Calculated results with some random noise added

formula & space group & case & method & remark & result \\
\hline
wurtzite AlN & P63mc & B substituting for Al in the first coordination shell of the N monovacancy & approximate HSE06 & B_Al–v_N can rearrange into a lower defect & binding energy (positive if they attract) (between neutral defects) 0.6 eV \\
monoclinic HfO2 & - & La on Hf's site next to Sr on Hf's site & approximate HSE06 & the host may rearrange around La_Hf–Sr_Hf(0); the host may rearrange around Sr_Hf(0) & binding energy (positive if they attract) (La_Hf(0) + Sr_Hf(0) → La_Hf–Sr_Hf(0)) 0.99 eV \\
wurtzite GaN & P63mc & Ca in place of one Ga atom paired with substitutional Mn on the Ga sublattice & approximate HSE06 & - & neutral-state association energy 1.07 eV \\
α-Al2O3 & R-3c & complex of substitutional C on the O sublattice and Y at an Al site & approximate HSE06 & - & defect-pair binding energy for C_O(0) + Y_Al(0) → C_O–Y_Al(0) 0.53 eV \\
quartz (SiO2) & P3221 & complex of a Ge_Si substitution and substitutional Ge on the Si sublattice & approximate HSE06 & - & binding energy in the neutral charge state 0.27 eV \\
diamond cubic Si & Fd-3m & Zn on Si's site next to interstitial Co & approximate HSE06 & - & E_B (neutral) 2.15 eV \\